| Compound | Symmetry | Theory | Cell volume per atom [Å3/atom] |
|---|---|---|---|
| YTi2Sb5 | Pmmn | ML-r²SCAN | 24 |
| Tl4NaNb3O14 | R-3m | ML-r²SCAN | 13 |